These calculated values have been blurred a little, so none is exact

approximate hybrid DFT (HSE06) run on monoclinic ZrO2 (P21/c), Cl on O's site next to Sr on Zr's site (remark: Cl_O–Sr_Zr(+1) has rearranged away from the named sites; the host may rearrange around Cl_O–Sr_Zr(+1); the host may rearrange around Sr_Zr(0)) finished: binding energy (positive if they attract) (Cl_O(+1) + Sr_Zr(0) → Cl_O–Sr_Zr(+1)) = 0.32 eV
approximate hybrid DFT (HSE06) run on diamond cubic Si (Fd-3m), Zn on Si's site next to interstitial O finished: binding energy (positive if they attract) (Zn_Si(-2) + O_i(0) → Zn_Si–O_i(-2)) = -0.41 eV
approximate hybrid DFT (HSE06) run on zinc blende ZnSe, N interstitial migration, q = +1, unpaired electrons: 2 (remark: If the spin changes on the way, to 0 unpaired electrons, the barrier in r2SCAN could be as low as 0.99 eV; If the spin changes on the way, to 0 unpaired electrons, the barrier in HSE06 could be as low as 1.06 eV; In r2SCAN, in the smaller cell, this record's own spin lies at only 0.99 eV at the highest saddle of the path with 0 unpaired electrons) finished: migration barrier (in all three dimensions) = 1.83 eV
approximate hybrid DFT (HSE06) run on corundum (Al2O3), Ga-Y pair (Ga_Al–Y_Al) finished: binding energy (positive if they attract) (Ga_Al(0) + Y_Al(0) → Ga_Al–Y_Al(0)) = 0.08 eV
approximate hybrid DFT (HSE06) run on zinc blende BN, Be-C pair (Be_B–C_N) finished: binding energy (positive if they attract) (Fermi level at mid-gap) = -1.29 eV
approximate hybrid DFT (HSE06) run on monoclinic HfO2 (P2_1/c, no. 14), La-Lu pair (La_Hf–Lu_Hf) (remark: the host may rearrange around La_Hf–Lu_Hf(+1); the host may rearrange around La_Hf(+1)) finished: binding energy (positive if they attract) (La_Hf(+1) + Lu_Hf(0) → La_Hf–Lu_Hf(+1)) = 1.15 eV
approximate hybrid DFT (HSE06) run on ZrHfO4 (Pc, no. 7), Mg-Y pair (Mg_Hf–Y_Hf), ordered alloy structure (remark: Mg_Hf–Y_Hf can rearrange into a lower defect; the host may rearrange around Mg_Hf(0)) finished: binding energy (positive if they attract) (Mg_Hf(0) + Y_Hf(-1) → Mg_Hf–Y_Hf(-1)) = 0.84 eV
approximate hybrid DFT (HSE06) run on diamond-cubic Ge (Fd-3m, no. 227), N-Sn pair (N_Ge–Sn_Ge) finished: binding energy (positive if they attract) (N_Ge(0) + Sn_Ge(0) → N_Ge–Sn_Ge(0)) = 0.51 eV
approximate hybrid DFT (HSE06) run on 4H-SiC, B-Mg pair (B_Si–Mg_Si) (remark: B_Si–Mg_Si can rearrange into a lower defect) finished: binding energy (positive if they attract) (between neutral defects) = 1.24 eV
approximate hybrid DFT (HSE06) run on zinc blende SiGe, B-Sb pair (B_Ge–Sb_Si), ordered alloy structure finished: binding energy (positive if they attract) (between neutral defects) = 1.29 eV
approximate DFT (r2SCAN) run on CaF2 (Fm-3m), As migration by the interstitial mechanism, fluorite-type, charge -1 finished: migration barrier (within the (1 1 1) plane) = 0.25 eV
approximate hybrid DFT (HSE06) run on quartz (SiO2) (P3_221, no. 154), Ge-P pair (Ge_Si–P_Si) finished: binding energy (positive if they attract) (Ge_Si(0) + P_Si(+1) → Ge_Si–P_Si(+1)) = 0.23 eV
approximate DFT (r2SCAN) run on wurtzite GaN, Ge interstitial migration, q = +2 finished: migration barrier (within the (0 0 1) plane) = 0.78 eV
approximate hybrid DFT (HSE06) run on zinc blende CdTe, Ag-Na pair (Ag_Cd–Na_Cd) finished: binding energy (positive if they attract) (Ag_Cd(0) + Na_Cd(-1) + h⁺ → Ag_Cd–Na_Cd(0)) = 0.56 eV
approximate hybrid DFT (HSE06) run on tetragonal GeO2, Sb-vacancy pair (Sb_Ge–V_O) finished: binding energy (positive if they attract) (Fermi level at the valence band's top) = -1.41 eV
approximate hybrid DFT (HSE06) run on antiferrodistortive TiSrO3, F-Mg pair (F_O–Mg_Ti) (remark: sensitive to the host's soft mode; the perfect host can distort, which the reference lacks) finished: binding energy (positive if they attract) (Fermi level at the conduction band's bottom) = 0.31 eV